In place of calculations or measurements, all entries below give a machine-learned model's estimate of what the named method would yield. Some random noise has been added.

We report the surrogate HSE06 cluster binding energy (isolated neutral vacancy and dopants minus the neutral cluster) for the Zn2Si2V complex in germanium as 1.5 eV.
Going by surrogate HSE06, the pair binding energy (neutral charge states, negative if unbound) for a single Hf atom replacing Ge next to the O_i defect in Ge (Fd-3m) should be 1.9 eV.
With surrogate HSE06, the total binding energy (energy released on assembling the neutral cluster from isolated neutral defects) for a dopant-vacancy complex of composition GeSnV in Si is about 2.04 eV.
Estimated total binding energy for the Se2P2V cluster in Ge (remark: all defects neutral) (surrogate HSE06): 7.7 eV.
The surrogate HSE06 functional places the stepwise interstitial binding energy for the vacancy-centred B2V cluster in Ge (Fd-3m) with B at an interstitial site attached (remark: all defects neutral) at 4.9 eV.
Here the interstitial detachment energy (cost of moving the added interstitial far from the cluster, all species neutral) for the Zr interstitial held at the B4V complex in silicon is given by surrogate HSE06 as 4.2 eV.
